## amorphous Te30Ni26Si26Sr18 oxide
ML-r2SCAN+rVV10 results
remark: a learned potential made the glass
ΔE_form: -2.17 eV atom⁻¹

## amorphous Al47Ti31Nb22 oxide
ML-r2SCAN+rVV10 results
remark: a learned potential made the glass
ΔE_form: -3.14 eV atom⁻¹

## Hf79N21 glass (2.613 g/cc)
ML-r2SCAN+rVV10 results
remark: a learned potential made the glass
ΔE_form: -0.52 eV atom⁻¹

## Al0.53Zn0.26Ge0.17Ga0.04O1.455 glass
ML-r2SCAN+rVV10 results
remark: a learned potential made the glass
ΔE_form: -2.51 eV atom⁻¹

## Al13Se87 glass
ML-r2SCAN+rVV10 results
remark: a learned potential made the glass
ΔE_form: -0.16 eV atom⁻¹

## C34Ga10H2Zr54 glass (2.296 g/cc)
ML-r2SCAN+rVV10 results
remark: a learned potential made the glass
ΔE_form: -0.44 eV atom⁻¹

## Al0.49Pb0.41Si0.1O1.345 glass
ML-r2SCAN+rVV10 results
remark: a learned potential made the glass
ΔE_form: -2.49 eV atom⁻¹

## SiBAlOxNy glass (Si:B:Al = 80:12:8, O:N = 51:49)
ML-r2SCAN+rVV10 results
remark: a learned potential made the glass
ΔE_form: -1.91 eV atom⁻¹

## amorphous Ge36As13Te51
ML-r2SCAN+rVV10 results
remark: a learned potential made the glass
ΔE_form: 0.07 eV atom⁻¹

## amorphous Hf73Si17Bi10 oxynitride with 48% N
ML-r2SCAN+rVV10 results
remark: a learned potential made the glass
ΔE_form: -2.46 eV atom⁻¹

## Mo23Ni29P17Si31 glass
ML-r2SCAN results
remark: a learned potential made the glass
ΔE_form: -0.29 eV atom⁻¹

## SiMgOxNy glass (Si:Mg = 88:12, O:N = 34:66)
ML-r2SCAN+rVV10 results
remark: a learned potential made the glass
ΔE_form: -1.65 eV atom⁻¹

## Ge31Sb3Se40Te26 glass
ML-r2SCAN+rVV10 results
remark: a learned potential made the glass
ΔE_form: -0.09 eV atom⁻¹

## Zr0.85Al0.15O1.925 glass
ML-r2SCAN+rVV10 results
remark: a learned potential made the glass
ΔE_form: -3.60 eV atom⁻¹

## AlPSiOxNy glass (Al:P:Si = 82:10:8, O:N = 80:20)
ML-r2SCAN+rVV10 results
remark: a learned potential made the glass
ΔE_form: -2.71 eV atom⁻¹

## Al0.55Hf0.45O1.725 glass
ML-r2SCAN+rVV10 results
remark: a learned potential made the glass
ΔE_form: -3.47 eV atom⁻¹

## Si0.52Sc0.41Ta0.07O1.83 glass
ML-r2SCAN+rVV10 results
remark: a learned potential made the glass
ΔE_form: -3.28 eV atom⁻¹

## Te0.6Si0.2In0.2 glass
ML-r2SCAN+rVV10 results
remark: a learned potential made the glass
ΔE_form: -0.12 eV atom⁻¹

## Al0.75Si0.13Ti0.12O1.625 glass
ML-r2SCAN+rVV10 results
remark: a learned potential made the glass
ΔE_form: -3.19 eV atom⁻¹

## Al0.49Zr0.41Ca0.1O1.655 glass
ML-r2SCAN+rVV10 results
remark: a learned potential made the glass
ΔE_form: -3.44 eV atom⁻¹

## S17Se83 glass
ML-r2SCAN+rVV10 results
remark: a learned potential made the glass
ΔE_form: 0.10 eV atom⁻¹

## SiMgOxNy glass (Si:Mg = 78:22, O:N = 90:10)
ML-r2SCAN+rVV10 results
remark: a learned potential made the glass
ΔE_form: -2.74 eV atom⁻¹

## amorphous Y66N28Mo6 at 2.116 g/cm³
ML-r2SCAN+rVV10 results
remark: a learned potential made the glass
ΔE_form: -0.84 eV atom⁻¹

## Sn0.57Si0.21Zn0.13Al0.09O1.825 glass
ML-r2SCAN+rVV10 results
remark: a learned potential made the glass
ΔE_form: -2.08 eV atom⁻¹